Output of a DFT surrogate for real and hypothetical materials (not calculations)

ML-r2SCAN+rVV10 run on orthorhombic Y₃Sb₂AuS₃ in Pbcm, #57 finished: bulk modulus = 80 GPa
ML-r²SCAN run on Mg5Rh6Bi in Immm finished: bulk modulus = 135 GPa
ML-r2SCAN+rVV10 run on MgInAlSe4 in P2/m finished: bulk modulus = 37.4 GPa
ML-r2SCAN+rVV10 run on hexagonal NaSnP in P6₃mc, #186 finished: bulk modulus = 37.6 GPa